Estimates only: a machine-learned model predicted what each named method would give, and no value below is a calculation or measurement. Some random noise has been added.

When Sn(100) bonded to Hf-ended HfB₂(0001) (aluminium diboride structure) with C impurities at 5.9e14 cm⁻² in between (remark: this method has passed no lab check, and failed one on pairs that react) is treated with surrogate r²SCAN+rVV10, the relaxed separation energy per unit area is about 2.6 J m⁻².
Question: For Ir(111) on Nb₂O₅(110) (B-type pentoxide structure) with S at 1/3 monolayer coverage between them (remark: this method failed a lab check: a work of adhesion's change between two substrates), what is the interfacial work of separation (both surfaces relaxed, impurity retained by the one that binds it more strongly) in surrogate r²SCAN+rVV10? Answer: 0.53 J m⁻².
If surrogate HSE06 hybrid DFT is used for the complex formed by interstitial Ru and interstitial S in diamond cubic silicon, the resulting pairing energy (neutral defects, positive means attraction) is 1.0 eV.
System: the Pd-Co pair (Pd_{Ge}–Co_{i}) in diamond-cubic Ge; functional: surrogate HSE06 hybrid DFT; complex binding energy (neutral defects, energy cost of separating the pair): 1.3 eV.
Here the film-substrate work of separation (including relaxation, with the impurity remaining on the surface where it is more stable) for the CuPd(110)/PtCoO₂(011̄2) (delafossite structure) junction incorporating an amount of O equivalent to 3/4 ML (remark: not checked against measurements) is given by surrogate r2SCAN meta-GGA as 1.4 J m⁻².
For the tin-magnesium pair (Sn$_\text{Ge}$–Mg$_\text{Ge}$) in Ge, the pairing energy for neutral pair from neutral constituents (> 0 is attractive) at the surrogate HSE06 hybrid DFT level of theory is 0.43 eV.
Q: What is the surrogate r2SCAN meta-GGA best-site segregation energy (interface minus semiconductor interior) for interstitial F placed at the Zr₅Ge₃ (Mn5Si3 type)-on-Si(111) interface (remark: an idealized interface)? A: about -2.2 eV.
Surrogate HSE06 hybrid DFT predicts the binding energy (positive if they attract) (between neutral defects) for the (Mg<sub>Y</sub>–Ba<sub>Y</sub>) defect complex in cubic yttrium(III) oxide to be 0.2 eV.
For the interface between Au(111) and TiSi₂(001) (C49 structure) containing 6.7 P atoms per square nanometre (remark: not checked against measurements), the surrogate r2SCAN meta-GGA relaxed separation work is about 1.0 J m⁻².
With the surrogate HSE06 hybrid DFT functional, the binding energy (positive if they attract) (between neutral defects) for Bi on Ge's site next to Br on Ge's site in diamond-cubic Ge (Fd-3m) works out to 1.70 eV.
Surrogate r²SCAN+rVV10 relaxed work of separation (cost per unit area of detaching the film, with the impurity on the more favourable face) for the Mg(0001)-on-TiC(001) (rock salt structure) interface carrying Ti at 3.9 atoms per nm² (remark: this method has passed no lab check, and failed one on pairs that react): 2.2 J m⁻².
For reference, the surrogate HSE06 hybrid DFT complex binding energy (neutral pair from neutral constituents, isolated defects minus complex) for a complex of germanium-site hafnium and the zinc interstitial (Hf_Ge–Zn_i) in zinc-blende Si0.5Ge0.5 (ordered alloy) is 0.9 eV.
Estimated association energy (neutral pair from neutral constituents, isolated defects minus complex) for the tungsten–barium complex (W_i–Ba_Si) in diamond cubic elemental silicon (Fd-3m, no. 227) (surrogate HSE06 hybrid DFT): about 2.6 eV.
Our surrogate HSE06 hybrid DFT estimate of the pair binding energy for neutral pair from neutral constituents (positive means attraction) for the vacancy-Ni pair (Va_S–Ni_Zn) in zinc-blende ZnS is 1.5 eV.
For Mo(110) on YF₃(010) (β-YF3 structure) with O at 1/4 monolayer coverage between them (remark: this method failed a lab check: a work of adhesion's change between two substrates), we find the surrogate r²SCAN+rVV10 impurity-modified work of separation to be about 0.8 J m⁻².
The short answer is that the surrogate HSE06 hybrid DFT binding energy (positive if they attract) (between neutral defects) for Ti on Ga's site next to Y on Ga's site in zinc-blende GaAs (F-43m) is 0.8 eV.
System: the Sn(100)/ZrN(001) (rock salt structure) boundary decorated with F at a dose of 9.5e14 cm^-2 (remark: this method has passed no lab check, and failed one on pairs that react); functional: surrogate r²SCAN+rVV10; relaxed interfacial work of separation: 0.6 J m⁻².
For the Nb(110)-on-ZrO₂(101) (tetragonal zirconia structure) interface carrying 1/3 ML of F (remark: this method failed a lab check: a work of adhesion's change between two substrates), the relaxed separation energy per unit area expected from surrogate r²SCAN+rVV10 is 1.3 J m⁻².
